Neural-network predictions

* Zr$_2$MnAl$_{11}$Te$_4$As$_8$Ir$_2$ (space group Cmm2): ML-GGA-PBEsol shear modulus 36.0 GPa
* Mo$_8$N (space group Fmm2): ML-r2SCAN meta-GGA shear modulus 118 GPa
* InPuO$_4$ (space group P2/c): ML-r2SCAN meta-GGA shear modulus 58 GPa
* YCuNiS$_4$ (space group P6$_3$/mmc): ML-r2SCAN+rVV10 shear modulus 28.6 GPa
* MoPd8Pt2 (space group P-1): ML-r2SCAN meta-GGA shear modulus 70 GPa
* Ga$_4$GeSb$_2$O (space group I$\bar{4}$2m): ML-r2SCAN+rVV10 shear modulus 28.8 GPa
* VZn$_3$C (space group P4/mmm): ML-r2SCAN meta-GGA shear modulus 83 GPa
* Ba3LiSc3Ag2S9 (space group P21/m): ML-r2SCAN meta-GGA shear modulus 30.8 GPa
* HoMn3NiAgF14 (space group Cc): ML-r2SCAN+U shear modulus 22.5 GPa
* PtAu$_6$In (space group Amm2): ML-r2SCAN meta-GGA shear modulus 21.2 GPa
* Ca$_3$In$_3$Fe$_3$Ag$_3$Ir$_4$ (space group Amm2): ML-r2SCAN meta-GGA shear modulus 38.6 GPa
* Fe$_7$Ni$_4$PdPt$_4$ (space group R$\bar{3}$m): ML-r2SCAN meta-GGA shear modulus 76 GPa